Surrogate-model predictions for known or invented materials

We ran ML-r²SCAN+rVV10 on Sn₂CO₆ [No. 63] and found that its volume is 11.1 Å³/atom.
We ran ML-r²SCAN+rVV10 on Ge₂SbS₄ [No. 12] and found that its Debye temperature is 234 K.
We ran ML-r²SCAN with HSE06 band edges on a La dopant on a Ba site in Ba₂ZrTiO₆ [No. 225] (in the growth that favours it most) (remark: further charges may be stable) and found that its formation energy with Fermi level at valence band top (charge 0) is 0.31 eV.
When Ca₆Hf₂As₆O₂₅ [No. 2] is calculated with ML-DFT-r2SCAN, the elastic constant (C13) is 58 GPa.